# Properties predicted by machine learning for materials that may not exist

When monolayer Sb2Te3 on Nb(110) is calculated with ML-r²SCAN+rVV10, the unrelaxed work of separation is 3.7 J/m². We ran ML-r²SCAN+U+rVV10 on Rb15Hf4Ge6Br45 in P-6m2 and found that its electron effective mass is 4 electron masses.